Machine-learning estimates for possibly hypothetical materials (not first-principles results).

[ML-r²SCAN+rVV10 with HSE06 band edges] β-PbF2(110) on monoclinic Ga2O3(100), coincidence cell 2: valence offset (film less substrate) = 0.01 eV
[ML-r²SCAN+rVV10 with HSE06 band edges] cubic Xe(100) on cubic PbTe(100), coincidence cell 2: valence offset (film less substrate) = -3.48 eV
[ML-r²SCAN+rVV10 with HSE06 band edges] cubic NaCl(100) on trigonal La2O2S(0001): valence offset (film less substrate) = -1.89 eV
[ML-r²SCAN+rVV10 with HSE06 band edges] tetragonal BiOBr(001) on cubic CaS(100): valence offset (film less substrate) = -2.27 eV
[ML-r²SCAN+rVV10 with HSE06 band edges] cubic SrZrO3(100) on scheelite CaWO4(101): valence offset (film less substrate) = 1.34 eV
[ML-r²SCAN+rVV10 with HSE06 band edges] tetragonal MgH2(110) on tetragonal AgInS2(101): valence offset (film less substrate) = -1.62 eV
[ML-r²SCAN+rVV10 with HSE06 band edges] cubic CeO2(110) on cubic CsPbF3(100): valence offset (film less substrate) = -1.90 eV
[ML-r²SCAN+rVV10 with HSE06 band edges] monoclinic Y2MoO6(100) on cubic GaAs(110): valence offset (film less substrate) = -2.50 eV